Estimated by a model fitted to DFT

Cr(110)/SiC(10−10) (4H structure)
functional: estimated r²SCAN+rVV10
remark: this method failed its lab check
ideal work of separation: 3.45 J/m2

Pmmm KAuO2(011) on I4/mmm Bi2O2Te(101)
functional: estimated r²SCAN+rVV10
ideal work of separation: 0.6 J/m2

CoPt(100) (P4/mmm) on a TiRe(111) (Pm-3m) substrate
functional: estimated r²SCAN+rVV10
ideal work of separation: 5.61 J/m2

Al(110) (Fm-3m) on a Sr3Ti2O7(001) (I4/mmm) substrate
functional: estimated r²SCAN+rVV10
remark: this method failed a lab check: work of separation
ideal work of separation: 1.13 J/m2

SmRh(111) (Pm-3m) on a Li(110) (Im-3m) substrate
functional: estimated r²SCAN+rVV10
ideal work of separation: 2.02 J/m2

HfTe2(0001) (P-3m1) on a Sb(0001) (R-3m) substrate
functional: estimated r²SCAN+rVV10
ideal work of separation: 0.28 J/m2

NbO(110) (Pm-3m) on a SrP(10-10) (P-62m) substrate
functional: estimated r²SCAN+rVV10
remark: this method failed a lab check: work of separation
ideal work of separation: 1.6 J/m2

FeSi(100) (P2_13) on a ZrS2(0001) (P-3m1) substrate
functional: estimated r²SCAN+rVV10
ideal work of separation: 1.09 J/m2

Rh(111)/Nb2C(01−12) (anti-CdI2 type)
functional: estimated r²SCAN+rVV10
remark: this method has passed no lab check, and failed one on pairs that react
ideal work of separation: 4.47 J/m2

R-3m LiPb(11-20) on Pnnm FeSe2(010)
functional: estimated r²SCAN+rVV10
remark: this method failed a lab check: work of separation
ideal work of separation: 0.99 J/m2

MnAl(001) (P4/mmm) on a Sr2NI(11-20) (R-3m) substrate
functional: estimated r²SCAN+rVV10
remark: this method failed a lab check: work of separation
ideal work of separation: 1.25 J/m2

Nb(110) (Im-3m) on a Ca(110) (Fm-3m) substrate
functional: estimated r²SCAN+rVV10
ideal work of separation: 1.75 J/m2

BaSnO3(100) (Pm-3m) on a Ca3PN(100) (Pm-3m) substrate
functional: estimated r²SCAN+rVV10
ideal work of separation: 2.36 J/m2

VTc(110) (Pm-3m) on a Zr2Ni(101) (I4/mcm) substrate
functional: estimated r²SCAN+rVV10
ideal work of separation: 4.16 J/m2

I4/mcm Ta2Si(101) on Pbca HfO2(001)
functional: estimated r²SCAN+rVV10
remark: this method failed a lab check: work of separation
ideal work of separation: 2.24 J/m2

NbRu(101) (P4/mmm) on a ZnSiO3(110) (C2/c) substrate
functional: estimated r²SCAN+rVV10
remark: this method failed a lab check: work of separation
ideal work of separation: 2.25 J/m2

ZrTe(10-10) (P-6m2) on a MoC(11-20) (P-6m2) substrate
functional: estimated r²SCAN+rVV10
ideal work of separation: 1.25 J/m2

MnF2(100) (P4_2/mnm) on an InSb(110) (F-43m) substrate
functional: estimated r²SCAN+rVV10
ideal work of separation: 0.51 J/m2

ZnO(11-20) (P6_3mc) on a LaTaO4(100) (P2_1/c) substrate
functional: estimated r²SCAN+rVV10
ideal work of separation: 1.07 J/m2

V(110) (Im-3m) on a FeSe2(010) (Pnnm) substrate
functional: estimated r²SCAN+rVV10
remark: this method failed a lab check: work of separation
ideal work of separation: 3.03 J/m2

Ca(111) (Fm-3m) on a CuGaSe2(110) (I-42d) substrate
functional: estimated r²SCAN+rVV10
remark: this method failed a lab check: work of separation
ideal work of separation: 1.76 J/m2

Rh(111)/BaO(110) (rock salt type)
functional: estimated r²SCAN+rVV10
remark: this method failed a lab check: a work of adhesion's change between two substrates
ideal work of separation: 1.52 J/m2

SrHfO3(010) (Pnma) on a CsF(100) (Fm-3m) substrate
functional: estimated r²SCAN+rVV10
ideal work of separation: 1.63 J/m2

La(001) on Mo-ended Mo3Si(110) (A15 structure)
functional: estimated r²SCAN+rVV10
remark: this method has passed no lab check, and failed one on pairs that react
ideal work of separation: 3.17 J/m2